# Learned estimates of DFT results for possibly hypothetical materials (not first-principles results)

We ran ML-r²SCAN with HSE06 band edges on a TiCo₃/AlN(0001) stack (remark: this method failed a lab check) and found that its φ_Bn is 2.99 eV.
We ran ML-DFT (r2SCAN) on As₄P₄Ir₃Os in Cmc2₁, No. 36 and found that its electron band mass is 1.18 m_0.